Estimates for ideal, clean interfaces

Calculations on Cu3Au(110)/Al6Ge5(10-11) with ML-r²SCAN+rVV10 (remark: this method failed a lab check: work of separation) yield a work of separation W_sep of 2.38 J m-2.
With ML-r²SCAN+rVV10, we obtain for Ti5Te4(110)/CaS(100) (remark: this method failed a lab check: work of separation) a work of separation W_sep of 0.37 J m-2.
With ML-r²SCAN+rVV10, we obtain for Pm-3m ScPt3(100) on P6322 Ni3N(0001) a work of separation W_sep of 4.09 J m-2.
With ML-r²SCAN+rVV10, we obtain for In(101)/CuAl2(101) a work of separation W_sep of 1.49 J m-2.
Calculations on P42/n Zr3Si(100) on I41/amd YSi2(001) with ML-r²SCAN+rVV10 yield a work of separation W_sep of 3.28 J m-2.
Calculations on ZrSi(001)/AlGaN2(100) [wurtzite (11-20)] with ML-r²SCAN+rVV10 (remark: this method failed a lab check: work of separation) yield a work of separation W_sep of 2.11 J m-2.
Calculations on P6322 Ni3N(0001) on Fm-3m Co2FeAl(110) with ML-r²SCAN+rVV10 yield a work of separation W_sep of 4.37 J m-2.
With ML-r²SCAN+rVV10, we obtain for Fm-3m TiN(100) on P4/nmm TaMoN(001) a work of separation W_sep of 3.69 J m-2.
With ML-r²SCAN+rVV10, we obtain for Fm-3m Rh(111) on Fm-3m ErSb(100) a work of separation W_sep of 2.87 J m-2.
Calculations on Nb(100)/Ca2SnO4(010) with ML-r²SCAN+rVV10 (remark: this method failed a lab check: work of separation) yield a work of separation W_sep of 3.51 J m-2.
Calculations on Pt3Ge(112)/ZnGeP2(110) with ML-r²SCAN+rVV10 (remark: this method failed a lab check: work of separation) yield a work of separation W_sep of 2.39 J m-2.
With ML-r²SCAN+rVV10, we obtain for WSi2(001)/SnO2(110) (remark: this method failed a lab check: work of separation) a work of separation W_sep of 2.93 J m-2.
With ML-r²SCAN+rVV10, we obtain for Nb3Se4(11-20)/Ir2P(111) a work of separation W_sep of 1.5 J m-2.
With ML-r²SCAN+rVV10, we obtain for Ta(111)/Mo2C(010) a work of separation W_sep of 5.7 J m-2.
Calculations on CuPd(110) bonded to SrO(110) with ML-r²SCAN+rVV10 (remark: this method failed a lab check: a work of adhesion's change between two substrates) yield a work of separation W_sep of 1.51 J m-2.
With ML-r²SCAN+rVV10, we obtain for NiSb2(010)/KZnF3(100) (remark: this method failed a lab check: work of separation) a work of separation W_sep of 0.43 J m-2.
Calculations on Cu3Ge(100)/ScGe(010) with ML-r²SCAN+rVV10 yield a work of separation W_sep of 2 J m-2.
Calculations on Pd3Te2(010)/tetragonal YSi2(103) with ML-r²SCAN+rVV10 yield a work of separation W_sep of 2.23 J m-2.
With ML-r²SCAN+rVV10, we obtain for HgCdO2(100)/Bi2Se3(0001) a work of separation W_sep of 0.43 J m-2.
Calculations on BeSe(100)/RbAu(100) with ML-r²SCAN+rVV10 yield a work of separation W_sep of 0.96 J m-2.
Calculations on TiAl(101)/AlGaN2(100) [wurtzite (11-20)] with ML-r²SCAN+rVV10 (remark: this method failed a lab check: work of separation) yield a work of separation W_sep of 2.69 J m-2.
With ML-r²SCAN+rVV10, we obtain for HfRu(111)/Sr3As4(010) (remark: this method failed a lab check: work of separation) a work of separation W_sep of 2.49 J m-2.
With ML-r²SCAN+rVV10, we obtain for P-3m1 Ta2C(0001) on P63/mmc Ti3Al(0001) a work of separation W_sep of 4.8 J m-2.
With ML-r²SCAN+rVV10, we obtain for Ce(111) bonded to Ta3N5(110) (remark: this method failed its lab check) a work of separation W_sep of 2.87 J m-2.
With ML-r²SCAN+rVV10, we obtain for PtCoO2(01-12)/SnS2(0001) (remark: this method failed a lab check: work of separation) a work of separation W_sep of 0.76 J m-2.
With ML-r²SCAN+rVV10, we obtain for Ca(111)/Gd2BiO2(101) a work of separation W_sep of 1.81 J m-2.
With ML-r²SCAN+rVV10, we obtain for Ni3B(010)/Ni2In3(0001) a work of separation W_sep of 3.24 J m-2.
Calculations on Ta5Ge3(110)/YNi2(110) with ML-r²SCAN+rVV10 yield a work of separation W_sep of 4.32 J m-2.
Calculations on Pm-3m MgAg(110) on Fm-3m Ag(110) with ML-r²SCAN+rVV10 yield a work of separation W_sep of 2.03 J m-2.
With ML-r²SCAN+rVV10, we obtain for TiN(001) bonded to Ta-terminated TaB2(0001) (remark: this method has passed no lab check, and failed one on pairs that react) a work of separation W_sep of 2.78 J m-2.
With ML-r²SCAN+rVV10, we obtain for Mo3B2(110)/Cr(110) a work of separation W_sep of 5.08 J m-2.
Calculations on TaN(10-10) [P-62m]/BiI3(0001) with ML-r²SCAN+rVV10 (remark: this method failed a lab check: work of separation) yield a work of separation W_sep of 1.33 J m-2.